All values below are estimates from a machine-learned model of what the named method would give, not calculations or measurements. Some random noise has been added.

With the ML-estimated DFT-r2SCAN functional, the interfacial work of separation (both surfaces relaxed, impurity retained by the one that binds it more strongly) for Au(111) bonded to lithium niobate-structured LiNbO3(11-20) with boron at 0.18 monolayer coverage in between (remark: not checked against measurements) works out to about 0.7 J/m^2.
If you need the relaxed work of separation for K(110)/C-terminated ζ-Fe2N-structured W2C(110) with boron impurities at 1.0e15 cm⁻² between film and substrate (remark: this method has passed no lab check, and failed one on pairs that react), ML-estimated r2SCAN+rVV10 gives about 1.6 J/m^2.
The table lists the ML-estimated r2SCAN+rVV10 work of separation (relaxed separated slabs minus the joined interface, per unit area, with the impurity on its preferred side) for an interface holding 6.0 atoms of nitrogen per square nanometre between RuAl(110) and rhombohedral oxyfluoride-structured YOF(0001) (remark: this method failed a lab check: a work of adhesion's change between two substrates) as about 0.4 J/m^2.
The ML-estimated DFT-r2SCAN film-substrate work of separation (including relaxation, with the impurity remaining on the surface where it is more stable) for a layer of Sn(100) on a substrate of rock salt-structured SrO(110) with boron impurities at 3.6e14 cm⁻² sandwiched between them (remark: not checked against measurements) is about 0.8 J/m^2.
System: an interface holding carbon at 5.5 atoms per nm² between TiAl(101) and Hf-terminated orthorhombic perovskite-structured SrHfO3(010) (remark: this method failed a lab check: a work of adhesion's change between two substrates); functional: ML-estimated r2SCAN+rVV10; interfacial work of separation: about 1.3 J/m^2.
With the ML-estimated r2SCAN+rVV10 functional, the relaxed separation work for Ti(0001) bonded to rhombohedral trifluoride-structured AlF3(10-10) with a sheet density of 9.2e14 sulfur atoms per cm² in between (remark: this method failed a lab check: a work of adhesion's change between two substrates) works out to about 0.67 J/m^2.
For the Rh(111)/O-terminated delafossite-structured PdCoO2(0001) interface after the addition of sulfur at 0.57 monolayer coverage (remark: this method has passed no lab check, and failed one on pairs that react), the film-substrate work of separation (including relaxation, with the impurity remaining on the surface where it is more stable) at the ML-estimated r2SCAN+rVV10 level of theory is 0.8 J/m^2.
In the case of rock salt-structured LiF(001) covered first with sulfur at an areal density of 9.5 nm^-2 and then with Mo(110) (remark: this method failed a lab check: a work of adhesion's change between two substrates), the relaxed film-substrate work of separation from ML-estimated r2SCAN+rVV10 is 0.2 J/m^2.
Q: What is the ML-estimated r2SCAN+rVV10 relaxed film-substrate work of separation for the In(101)/N-terminated TaN(0001) (tungsten carbide type) interface with 13.5 atoms of carbon per square nanometre (remark: this method has passed no lab check, and failed one on pairs that react)? A: 1.05 J/m^2.
The ML-estimated DFT-r2SCAN functional places the relaxed film-substrate work of separation for an overlayer of Cu(001) on B-terminated aluminium diboride-structured TiB2(0001) with nitrogen impurities at 8.8e14 cm⁻² at the buried interface (remark: not checked against measurements) at 2.3 J/m^2.
